Estimates for ideal, clean interfaces

YB2(10-11) (P6/mmm)/CoSn2(101) (I4/mcm) interface by ML-estimated r2SCAN+rVV10 → W_sep 1.98 J/m²